Compound & Symmetry & System & Method & Remark & Result \\
\hline
film of TiSi3 on ZrO2, with 4.5 interfacial O atoms per nm² & - & - & ML-r²SCAN & a learned potential made the glass & rigid work of separation 3.29 J m⁻² \\
HfNi2Si2 on AlGaAs2(001) & - & - & ML-r²SCAN & - & interface energy per unit area 1.07 J m⁻² \\
Fe (110)/MgWO4 (−111) interface & - & - & ML-r²SCAN+rVV10 with HSE06 band edges & - & n-SBH 0.85 eV \\
amorphous N79Zr21 oxide & - & - & ML-r²SCAN+rVV10 & a learned potential made the glass & formation energy E_f -1.64 eV per atom \\
orthorhombic Cs2GePtS3 & Cmc21, No. 36 & - & ML-r²SCAN & - & mh* 2.03 m₀ \\
C2/m Ni3Sn4(100) on I-43d Th3P4(100) & - & - & ML-r²SCAN+rVV10 with HSE06 band edges & this method failed a lab check & n-SBH -0.10 eV \\
Sr2InNbO6 & P21/c & O vacancy & ML-DD-RSH-CAM & further charges may be stable & (0/−) defect level above the top of the valence band 5.34 eV \\
CuZn (110)/SnO (001) interface & - & - & ML-r²SCAN+rVV10 & this method failed a lab check & W_sep 0.92 J m⁻² \\
amorphous silicon lanthanum oxynitride (Si0.56La0.44O0.909N0.581) & - & - & ML-HSE06 & a learned potential made the glass & predicted band gap including tail states 4.12 eV \\
monoclinic AgVO2F2 & P21/c, No. 14 & - & ML-r²SCAN & - & formation energy per atom -2.21 eV per atom \\
cubic CaMgNi4 & F-43m, No. 216 & - & ML-r²SCAN & - & shear modulus G 54 GPa \\
monoclinic Na2ZnRh2O6 & C2/m, No. 12 & - & ML-r²SCAN and HSE06 & - & static k value 12.4 \\
amorphous silicon aluminum titanium oxynitride (Si0.83Al0.11Ti0.06O1.184N0.507) & - & - & an ML model of a learned potential & - & density 2.60 g/cc \\
monoclinic ordered Ba3Sb0.5P1.5 & P21/m, No. 11 & - & ML-r²SCAN+rVV10 & - & shear modulus G 12.3 GPa \\
monoclinic Sr3Y10Hg2Se20 & Cm, No. 8 & - & ML-HSE06 & - & predicted band gap 1.79 eV \\
a-Si9C (mass density 2.297 g cm⁻³) & - & - & ML-r²SCAN+rVV10 & a learned potential made the glass & formation energy E_f 0.29 eV per atom \\
tetragonal Zr2NiSi4ScTe & I4mm, No. 107 & - & ML-r²SCAN & - & shear modulus G 70 GPa \\
hexagonal RbScO2 & P63/mmc, No. 194 & (10-10) surface, from the bulk band edges & ML-HSE06 & - & ionisation energy 4.33 eV \\
monoclinic Pb2GeTe2Se2 & P21/m, No. 11 & (100) surface & ML-r²SCAN+rVV10 & - & ionisation energy 4.90 eV \\
junction between Y0.5Bi0.5GaO3 and KNb0.75Sb0.25O3 grown on PbSnO3(001) & - & - & an ML model of a dielectric-dependent hybrid with spin–orbit coupling & this method failed a lab check & CBM of KNb0.75Sb0.25O3 relative to Y0.5Bi0.5GaO3 -1.69 eV \\
hexagonal CaAsPO6 & P-6c2, No. 188 & temperature: 300 & ML-r²SCAN & - & mean κ_lat at room temperature with no phonon–isotope scattering (r2SCAN phonon BTE) 21.4 W/m·K \\
Y & P6/mmm & dilute Ge solute & ML-r²SCAN & - & E_sol relative to the pure solute element -1.42 eV \\
monoclinic Sr5LaTc6 & P21/c, No. 14 & - & ML-r²SCAN & - & ħω_p 1.87 eV \\
bcc Cr (110) on cubic Ge (110) & - & - & ML-r²SCAN+rVV10 & this method failed a lab check & W_sep 3.35 J m⁻² \\